Surrogate-model predictions for materials that may not exist.

## a-Te-Zr-P (34 at.% Zr and 4 at.% P, balance Te)
ML-r2SCAN+rVV10 results
remark: a learned potential made the glass
Young's modulus: 35.2 GPa